ZrTi15S32(0001) surface (space group R-3m, #166), from the bulk band edges by ML-HSE => E_vac − E_VBM 6.36 eV
C6H3OP (space group Pnma), (013) surface, from the bulk band edges by ML-r²SCAN => E_vac − E_VBM 6.25 eV
InAl2P3 (space group Cc), (010) surface, from the bulk band edges by ML-HSE => E_vac − E_VBM 5.99 eV
Li2NiF4 (space group Imma), (211) surface, from the bulk band edges by ML-HSE => E_vac − E_VBM 8.09 eV
GaCrSe3(011) surface (space group Pnma, #62), from the bulk band edges by ML-HSE => E_vac − E_VBM 6.04 eV
Bi4(Al2Se6)3(-111) surface (space group P-1, #2), from the bulk band edges by ML-HSE => E_vac − E_VBM 5.91 eV
C8H13Br2NO4(100) surface (space group P2_1, #4), from the bulk band edges by ML-r²SCAN => E_vac − E_VBM 6.13 eV
MnCrO4 (space group C2/m), (011) surface, from the bulk band edges by ML-HSE => E_vac − E_VBM 7.09 eV
BaTm2Te4(100) surface (space group Pnma, #62), from the bulk band edges by ML-r²SCAN+rVV10 (remark: 4f levels left out) => E_vac − E_VBM 4.21 eV
tin(II) hydroxychloride(111) surface (space group P2_1/c, #14), from the bulk band edges by ML-HSE => E_vac − E_VBM 6.31 eV
BiSnF5(102) surface (space group P2_1, #4), from the bulk band edges by ML-r²SCAN+rVV10 => E_vac − E_VBM 6.71 eV
Ag2MgSiO4(101) surface (space group I-42m, #121), from the bulk band edges by ML-r²SCAN+rVV10 => E_vac − E_VBM 5.77 eV
O20H12Cd3N14S6(11-1) surface (space group P-1, #2), from the bulk band edges by ML-r²SCAN+rVV10 => E_vac − E_VBM 7.20 eV
Ge3MoO8(31-1) surface (space group C2/m, #12), from the bulk band edges by ML-r²SCAN => E_vac − E_VBM 6.78 eV
NaBa4B3N6(100) surface (space group Im-3m, #229), from the bulk band edges by ML-HSE => E_vac − E_VBM 2.32 eV
ZrV2Se7(100) surface (space group Pa-3, #205), from the bulk band edges by ML-HSE => E_vac − E_VBM 6.04 eV